Machine-learning estimates, not calculations

surrogate DFT-HSE06 predicts that interstitial C next to interstitial H in β-Ga2O3 (C2/m) (remark: shallow levels aren't counted) has a charge-state transition level (1-/1+) referenced to the VBM of 4.17 eV.
ML-DFT-HSE06 predicts that interstitial Si paired with a Mg dopant on a Ge site (Si_i–Mg_Ge) in zinc-blende Si0.5Ge0.5 (ordered alloy) has a binding energy (n-type limit, EF = Ec, positive if bound) of 1.13 eV.